## CaZnOSe (#160)
ML-r2SCAN results
m_h: 0.82 mₑ

## RuAl (110)–1L PdS2 interface
ML-r2SCAN+rVV10 with HSE06 band edges results
remark: this method failed a lab check
Schottky barrier Φ_n: 0.83 eV

## amorphous Si–Ta–Y–O (14.2 at.% Si, 13.9 at.% Ta, 3.5 at.% Y and 68.4 at.% O)
ML-HSE06 results
remark: a learned potential made the glass
predicted E_g including tail states: 5.03 eV

## C12H22O2 (P21)
ML-r2SCAN+rVV10 results
formation energy per atom: -0.22 eV per atom

## VMoO5 (#85), (001)-oriented surface, from the bulk band edges
ML-r2SCAN+rVV10 results
ionisation energy: 6.97 eV

## ZrOSe (#36)
ML-r2SCAN results
formation energy per atom: -2.60 eV per atom

## Ba6TiMn4NiO18 (#2)
ML-r2SCAN+U and PBEsol+U results
electronic contribution to the dielectric constant: 6.24

## Rb3AsSe4 (Pnma), (010) surface
ML-r2SCAN+rVV10 results
surface energy: 0.28 J/m2

## Th3PbGe (P2/m)
ML-r2SCAN results
formation energy per atom: -0.56 eV per atom

## Zn3Sb on an amorphous Al2O3 substrate, interfacial oxygen 4.5 nm⁻²
ML-r2SCAN results
remark: a learned potential made the glass
unrelaxed work of separation: 2.36 J/m2

## cubic PrHg (110)/trigonal Ge3N4 (10-10) interface
ML-r2SCAN+rVV10 with HSE06 band edges results
remark: this method failed a lab check; 4f levels left out
Schottky barrier Φ_n: 1.52 eV

## Li7Al7Si9Te31 (#7), (010)-oriented surface, from the bulk band edges
ML-HSE06 results
ionisation energy: 5.71 eV

## CoCuO2 (#166)
ML-r2SCAN+U results
remark: without LO-TO splitting
top zone-centre optical mode: 725 cm^-1

## CaNiGa4As2 (#166)
ML-r2SCAN results
predicted bandgap: 0.00 eV

## Sr4PI5 (#12), (100)-oriented surface
ML-r2SCAN results
ionisation energy: 4.93 eV

## Sc6Si (#164), (21-32)-oriented surface
ML-RPBE results
DFT (RPBE) adsorption energy for N*: -3.44 eV